Values estimated by a neural network for known or invented materials:

filled skutterudite ThFe4P12, V(Fe)^{0}, Fe-rich by ML-DFT-r2SCAN -> defect formation energy 3.6 eV
MgPr2S4 [I-4] by ML-DFT-r2SCAN -> ion-clamped dielectric constant (r²SCAN) 6.6
titanite (CaTiSiO5) [C2/c], vanadium-on-Ti substitution, in the growth that favours it most by ML-r2SCAN with HSE06 band edges (remark: further charges may be stable) -> formation energy ΔEf with the Fermi level at the center of the bandgap -0.3 eV
BaSrTi7O16 [C2/c] by ML-DFT-r2SCAN -> hole effective mass 5 m_e
Ca2In [P63/mmc] by ML-DFT-r2SCAN -> K0 30 GPa
Sr12Sc2Zn3In7Pt2 [Pmma], V(Sr)^{0}, Sr-rich by ML-DFT-r2SCAN -> defect formation energy 1.2 eV
1L MoSSe (Se side down)/Td-WTe2 by ML-r2SCAN+rVV10 -> Wad (unrelaxed) 0.3 J m⁻²
1L BiOI/Td-WTe2 by ML-r2SCAN+rVV10 with HSE06 band edges (remark: this method failed a lab check) -> n-type SBH -0.1 eV
junction between Cd0.375Mg0.625S0.0625Te0.9375 and Mg0.4375Hg0.5625Te, coherently strained to (001)-oriented CdTe by ML-HSE06 with spin–orbit coupling (remark: this method failed a lab check) -> valence-band edge of the first layer above that of the second layer -0.4 eV
SrHfO3(010) (Pnma) covered by SiO2(01-11) (P3221) by ML-r2SCAN+rVV10 with HSE06 band edges -> valence-band edge of the film above that of the substrate -1.5 eV
Pd15RhSn4(115) surface [P4/mmm] by ML-RPBE -> RPBE adsorption energy of H -0.5 eV
La4Hf10Mo2O9 [R3m] by ML-DFT-r2SCAN -> Drude plasma energy ħΩ_p 2.5 eV
amorphous Si–Hf–La–O (13.3 at.% Si, 12.2 at.% Hf, 9.4 at.% La and 65.1 at.% O) by ML-DFT-r2SCAN (remark: a learned potential made the glass) -> static relative permittivity 14
Ti3FeRh4 [P2/c], (110) surface by ML-DFT-r2SCAN -> work function 4.1 eV
amorphous Mg–Al–Ti–Si–O (16 at.% Mg, 14.8 at.% Al, 6.2 at.% Ti, 4.1 at.% Si and 58.8 at.% O) by an ML model of a learned potential -> ρ 3.0 g/cc
Au [Fm-3m], dilute Mn solute by ML-DFT-r2SCAN -> heat of solution with respect to the pure elemental solute -0.9 eV
KLiCa2PtCl10 [P1] by ML-DFT-HSE06 -> ε∞ 2.9
junction between Al0.8125In0.1875Sb and Al0.9375In0.0625Sb, coherently strained to (001)-oriented InP by ML-HSE06 with spin–orbit coupling (remark: this method failed a lab check) -> valence-band edge of the first layer above that of the second layer 0.1 eV
Cs3RbCu2I8 [P-1] by ML-r2SCAN+rVV10 and HSE06 -> ε∞ 4.3
CoSr6O6(O2) [P21/m] by ML-DFT-PBEsol -> shear modulus μ 49 GPa
amorphous AsTe3 by ML-r2SCAN+D3 (remark: a learned potential made the glass) -> energy of formation (E_form) 0.1 eV atom⁻¹
CaCd3Cl6F2 [Im-3] by ML-r2SCAN+rVV10 -> ΔHf -2.1 eV atom⁻¹
Ca2PdIn3Ga4 [P-4m2] by ML-DFT-r2SCAN -> estimated bandgap energy 0.0 eV
Ta2O3(SeO4)2 [C2/c], Ta(i) by ML-DFT-HSE06 (remark: further charges may be stable) -> (0/−) defect level above the top of the valence band 3.7 eV
amorphous Y–Si–Sr–O–N (15.3 at.% Y, 14.5 at.% Si, 12.8 at.% Sr, 43.1 at.% O and 14.4 at.% N) by ML-DFT-r2SCAN (remark: a learned potential made the glass) -> energy of formation (E_form) -2.8 eV atom⁻¹
SrZnGa2S5 [P1], Ni(Zn) by ML-r2SCAN+rVV10 with HSE06 band edges (remark: further charges may be stable) -> (0/−) defect level above the top of the valence band 2.3 eV
LaIn3N4 [Pmn21] by ML-DFT-r2SCAN -> shear modulus μ 37 GPa
Ca2NiCu3 [P63/mmc] by ML-DFT-r2SCAN -> K0 77 GPa
junction between β-AlGaO3 and β-Ga1.25Al0.75O3, coherently strained to (001)-oriented β-Al1.25Ga0.75O3 by an ML model of a dielectric-dependent hybrid with spin–orbit coupling (remark: this method failed a lab check) -> valence-band edge of the first layer above that of the second layer -0.1 eV
BaLa2Ga3PdRh2 [I4/mmm] by ML-DFT-r2SCAN -> orientation-averaged linear expansion coefficient α(300 K) 14 10⁻⁶/K
crystalline W3Mg on amorphous Al2O3 with 2 O/nm² between them by ML-DFT-r2SCAN (remark: a learned potential made the glass; this method failed a lab check) -> effective work function (EWF) 4.1 eV
In(101) deposited on HfGeO4(001) by ML-r2SCAN+rVV10 (remark: this method failed a lab check) -> interfacial cleavage energy 0.5 J m⁻²